Estimates, from a fitted model

Columns: ML-estimated band gap [eV]; ML-estimated volume per atom V₀ [Å³ per atom]; ML-estimated Debye temperature [K]
Fe₂SeO₆ (#150) | 2.20 11.61 460
Ga₁.₉₂Al₀.₀₈S₃ | 3.09 21.5 310
KDySe₂ | 3.09 28.7 240
Cd₃Sb₁.₉₈In₀.₀₂ | 0.39 28.2 150
Mg₀.₉₆Co₀.₀₄O | 5.34 9.37 910
Rb2SeS3 | 2.24 31.4 160
KPrSe4 | 1.64 28.6 210
SiC₀.₈N₀.₂ | 3.27 10.46 1000
K₃LiSi₃Se₈ | 2.86 27.9 180
Zn₀.₉₇Co₀.₀₃S | 3.56 19.80 340
Cu₆PBrO₅ | 2.49 13.30 270
HfS₁.₄Se₀.₆ | 1.65 23.1 220
Cs6Sc4Cd5Pb3S20 | 2.24 27.3 210
B₀.₇Cd₀.₃ | 1.27 10.53 550
SbNCl₂ (#19) | 3.36 25.1 150
GaSbTe₀.₀₃ | 0.70 28.7 270
Ca3AsN0.4P0.6 | 1.42 24.3 380
Ti₀.₉₅Y₀.₀₅O₂ | 3.28 10.93 660
Sn0.85Zr0.15O2 (P42/mnm) | 4.10 11.93 560
EuCu1.5Co0.5SnSe4 | 1.46 24.3 200
Zn₀.₁Hg₀.₉Se | 0.51 27.6 150
Sc3GaS6 | 2.21 20.6 380
Cu₃NbS₃.₈₈Se₀.₁₂ | 2.56 20.4 290
Cs₂Y₂GeS₆ | 3.04 28.4 220
Mg₀.₀₆Zn₀.₉₄GeP₂ | 2.00 20.2 430
AgInGeS₄ (#74) | 2.29 22.7 230
Mg₃Sb₁.₈₁Bi₀.₁₉ | 0.58 26.4 220
BaBi₂S₄ | 1.32 27.3 190
MgTi₂NiS₆ | 0.42 17.85 370
CsRb₃Tm₂S₅ | 3.18 30.8 210
Rb₂EuAg₂SnSe₅ | 1.51 29.2 160
Cs₂ErAg₃Se₄ | 1.88 28.5 160